Machine-learning estimates, not calculations

| formula | symmetry | system | method | remark | result |
|---|---|---|---|---|---|
| SiC | P63mc | mobile interstitial P carrying total charge +5, 4H | estimated r2SCAN | - | energy barrier for diffusion (excluding formation) 2.82 eV |
| monoclinic HfO2 | - | La substituting for Hf in the first coordination shell of interstitial N | ML-predicted HSE06 | - | energy released by the reaction La_Hf(-1) + N_i(+3) → La_Hf–N_i(+2) 1.22 eV |
| zinc-blende InP | - | Y on In's site next to Zr on In's site | ML-HSE06 | - | fixed-charge binding energy for Y_In(0) + Zr_In(+1) → Y_In–Zr_In(+1) 0 eV |
| α-Al2O3 | - | Nb at a site normally held by Al with substitutional Be on the Al site as its nearest neighbour | ML-predicted HSE06 | shallow levels aren't counted | energy of the 0/-1 transition below the conduction band bottom 2.55 eV |
| ZrO2 | - | vacancy-assisted Cl on O sites (with V_O) in charge state +1, tetragonal | estimated r2SCAN | - | diffusion barrier 2.23 eV |
| wurtzite GaN | - | Br_N-Ti_Ga pair | ML-estimated HSE06 | shallow levels aren't counted | charge transition level (+2/0) below the conduction band minimum 0.34 eV |
| TiO2 | - | +3 state of Cl on interstitial sites, rutile | ML-r2SCAN | - | migration barrier 1.23 eV |
| zinc-blende SiGe | - | Cr_Si-H_i pair, an ordered alloy | estimated HSE06 | shallow levels aren't counted | energy of the +1/-1 transition above the valence band top 0.54 eV |
| InGaAs2 | P-4m2 | Pd on interstitial sites, q = +1, ordered zinc-blende | estimated HSE06 | - | migration barrier 0.29 eV |
| zinc-blende GaAs | F-43m | vacancy on the Ga sublattice next to a single Na interstitial | ML-estimated HSE06 | shallow levels aren't counted | location of ε(-1/-2) above the valence band edge 0.15 eV |
| wurtzite AlN | - | As on the N site next to Cl on the N site | ML-estimated HSE06 | - | binding energy for As_N(+1) + Cl_N(+2) → As_N–Cl_N(+3) -0.7 eV |
| zinc-blende AlAs | - | +4 state of W(i) | ML-estimated r2SCAN | - | migration enthalpy 1.79 eV |
| zinc-blende CdTe | - | Ga substituting for Cd adjacent to a single Mg atom replacing Cd | surrogate HSE06 | - | E_B (neutral) 0.06 eV |
| Hf0.5Zr0.5O2 in hafnia's polar orthorhombic form, with Hf and Zr in alternate (001) planes | - | complex of As replacing a Zr atom and Sc substituting for Zr | surrogate HSE06 | - | binding energy (positive if they attract) (As_Zr(-1) + Sc_Zr(-1) → As_Zr–Sc_Zr(-2)) 0.01 eV |
| β-Ga2O3 | - | interstitially diffusing Ag in charge state +2 | ML-predicted HSE06 | - | migration barrier 0.28 eV |
| bixbyite Y2O3 | - | complex of carbon on the yttrium site and zirconium in place of one yttrium atom | ML-HSE06 | shallow levels aren't counted | transition level for +3/+2 relative to the VBM 0.42 eV |